Compound & Space group & System & Method & Heat-capacity-weighted anharmonic linewidth (% of frequency) \\
\hline
cubic Cs2TcCl6 (cesium hexachlorotechnetate) & Fm-3m & at 300 K & ML-r²SCAN+rVV10 & 4.0 \\
cubic Cd4Al6O12Se & I-43m & at 300 K & ML-DFT-r2SCAN & 1.2 \\
Ga7InP8 & F-43m & at 300 K & ML-r²SCAN+rVV10 & 0.4 \\
orthorhombic Ba2YFeS5 & Pnma & at 300 K & ML-r²SCAN+rVV10 & 1.9 \\
orthorhombic Ca7H12Cl2 & Imm2 & at 300 K & ML-DFT-r2SCAN & 2.1 \\
tetragonal CaCu2V2O8 & I-42d & at 300 K & ML-DFT-r2SCAN & 3.3 \\
tetragonal CdGa2Se4 (cadmium gallium selenide) & I-4 & at 300 K & ML-r²SCAN+rVV10 & 1.0 \\
PdBi2F8 & P21/c & at 300 K & ML-DFT-r2SCAN & 6.0 \\
tetragonal MgCdSn2Sb2P2 & P-4m2 & at 300 K & ML-r²SCAN+rVV10 & 1.0 \\
tetragonal Zn2SnGeAs4 & I-42m & at 300 K & ML-DFT-r2SCAN & 0.7 \\
Cd4Ga6O12S & I-43m & at 300 K & ML-DFT-r2SCAN & 1.5 \\
Na2CdS2 & Ibam & at 300 K & ML-r²SCAN+rVV10 & 6.9 \\
orthorhombic ScFe2O3(O2) & Pmmn & at 300 K & ML-r²SCAN+U & 3.0 \\
hexagonal YBiCl6 & P63/m & at 300 K & ML-DFT-r2SCAN & 5.9 \\
monoclinic Al2Fe7Co7O24 & P2/m & at 300 K & ML-DFT-r2SCAN & 0.9 \\
triclinic P2S7 & P-1 & at 300 K & ML-r²SCAN+rVV10 & 1.8 \\
orthorhombic SnCuO2 & Pnma & at 300 K & ML-DFT-r2SCAN & 2.4 \\
orthorhombic Y2TiO5 & Cmcm & at 300 K & ML-DFT-r2SCAN & 3.0 \\
YBiAl2O6 & Pmn21 & at 300 K & ML-DFT-r2SCAN & 2.8 \\
trigonal Mn3Al2SbMoO14 & P-3m1 & at 300 K & ML-r²SCAN+U & 1.1 \\
orthorhombic BaYCuSe3 & Cmcm & at 300 K & ML-r²SCAN+rVV10 & 2.2 \\
triclinic LiBaLuS3 & P-1 & at 300 K & ML-DFT-r2SCAN & 2.5 \\
Ba3Ga3SiAuO7 & P4/mbm & at 300 K & ML-DFT-r2SCAN & 4.0 \\
monoclinic SrYAuSe3 & P21 & at 300 K & ML-r²SCAN+rVV10 & 4.5 \\